Surrogate-model predictions

Task: estimate the estimated HSE06 result for As on Hf's site next to Re on Hf's site in ferroelectric orthorhombic HfO2 (remark: shallow levels aren't counted).
Answer: thermodynamic +2/0 level above the valence band 3.22 eV